* HfZr3Pd2 in No. 99, neutral Zr-site vacancy, zirconium-rich environment: ML-DFT-r2SCAN defect formation enthalpy ΔHf 2.86 eV
* LaCa2Pt in Cmcm, (010) surface: ML-DFT-r2SCAN *CO adsorption energy ΔE from r2SCAN -2.11 eV
* BaCo3(P2O7)2 in No. 14: ML-r2SCAN+U and HSE06 optical dielectric constant 2.91
* Cu3La2IrO6 in No. 12: ML-DFT-r2SCAN estimated band gap 1.26 eV
* a-Si0.49B0.32C0.19 (density 2.098 g/cm³): ML-r2SCAN+rVV10 (remark: a learned potential made the glass) elastic modulus 126 GPa
* Li2Nb2V2CrFeO14 in P21/m: ML-DFT-r2SCAN bulk modulus B 120 GPa
* ZnCdS (56.25% Zn)/ZnSe, coherently strained to (001)-oriented In0.375Ga0.625As: ML-HSE06 + spin-orbit coupling (remark: this method failed a lab check) conduction band offset Ec(ZnSe) − Ec(Zn0.5625Cd0.4375S) 0.24 eV
* ZrZn/N-terminated diamond(110) stack: ML-r2SCAN with HSE06 band edges (remark: this method failed a lab check) n-type SBH 2.71 eV